Estimates, from a fitted model

ML-estimated Debye temperature [K]
TbOs2: 260
MgSiPd: 360
gadolinium ditelluride (GdTe2): 200
As9In2NaZn10: 250
LaNi2As1.2Ge0.8: 330
NiCaLaSbO6: 470
HoNiZn: 260
zirconium monogermanide (ZrGe): 420
NiMoAu: 310
SrGe3Au: 260
Ir0.58Rh0.072Tm0.288Se2 (Pa-3): 240
Ti0.08Mn0.92Bi: 170
PrGa3: 280
Ca2CuTeO6: 460
GdSi2H11: 370
Rb0.8Sb0.2: 110
Li0.225Cu0.075TaS2: 270
MgGa2Te4: 190
ErH3CClO3: 320
Zn0.55TeHg0.45: 170
PrFe0.03Ru1.97B2: 340
Sm4Al0.04In0.96Ir: 190
magnesium germanium arsenide (MgGeAs2): 300
Mg2.4Yb0.6Sb0.995Bi0.995Cl0.01: 210
Pb0.7Sn0.3Se0.4Te0.6: 180
ZrPt2Al (Fm-3m): 180
Cs0.5Li0.5Br: 160
TaGe2Ir2: 220
EuAuGe2 (Cmcm): 210
GdPt5: 260
ScCoSb: 340
Hf0.319Ir0.261Rh0.36Se2 (Pa-3): 240